Machine-learning estimates, not calculations

At the estimated HSE level, Mg on Hf's site next to interstitial Cr in monoclinic HfO2 (space group P21/c) shows a binding energy of the complex (Mg_Hf′′ + Crᵢ× → (Mg_Hf–Crᵢ)′′, positive means attraction) of 0.65 eV.

At the estimated HSE level, the vacancy–sulfur complex (V_Hf–S_O) in hafnium zirconate (HfZrO₄) (space group Pc) (an ordered alloy) shows a binding energy of the complex (S_O•• + V_Hf′′ → (S_O–V_Hf)×, positive means attraction) of 5.44 eV.